# Machine-learning estimates for known or invented materials

ML-DFT-r2SCAN gives Ga2Rh3Ni in P4/mmm a ΔEf of -0.50 eV/atom.
ML-DFT-r2SCAN gives amorphous aluminum-nitrogen (70 at.% Al and 30 at.% N, density 2.440 g/cm³) (remark: a learned potential made the glass) a static k value of 12.8.
ML-DD-RSH-CAM with spin-orbit coupling predicts that BeNa2SiS4 in I-4 has a predicted electronic band gap of 5.65 eV.
ML-r²SCAN and HSE06 predicts that CoGeON in R3 has a static εr of 9.8.
ML-DFT-r2SCAN gives a (100) slab of SrRh2P4O14 in Amm2 (from the bulk band edges) a VBM depth below vacuum of 6.70 eV.
ML-DFT-r2SCAN predicts that ScB in Cmcm has a resistivity ρ at 300 K of 21.4 uOhm cm.
ML-RPBE gives a (001) slab of Ir4La2SrSi4 in Pmmm a *CO adsorption energy ΔE from RPBE of -1.38 eV.
ML-r²SCAN+rVV10 predicts that Sc(HSeO3)(SeO3)·2H2O in P2_12_12_1 has an incompressibility of 30.4 GPa.
ML-DFT-r2SCAN gives a (001) slab of Nb8Al7CoO31F in Cm a specific surface energy of 1.00 J/m^2.
ML-DFT-r2SCAN predicts that Ti2CuAs2 in I4/mmm has a predicted electronic band gap of 0.00 eV.
ML-r²SCAN+rVV10 predicts that tetragonal InGaSb2(112) [zincblende (110)]/orthorhombic Cu2GeTe3(010) (remark: this method failed a lab check) has a W_sep of 0.77 J/m^2.
ML-r²SCAN+rVV10 predicts that LiPbCl3 in R3c has a valence-band hole effective mass of 2.16 mₑ.
ML-DFT-r2SCAN gives Al7Si3H9N14 in R-3 a predicted electronic band gap of 4.35 eV.
ML-DFT-HSE06 gives the O vacancy (VO) in TiBaGe3O9 in P2_1 (remark: further charges may be stable) a charge-state transition level (+/0) referenced to the VBM of 2.91 eV.
ML-r²SCAN+rVV10 gives 2L-CuCl2 (remark: this method failed a lab check) a work of separation W_sep of 0.211 J/m^2.
ML-RPBE predicts that a (102) slab of Nb5B3 in Pmc2_1 has a *CH3 adsorption energy ΔE from RPBE of -0.22 eV.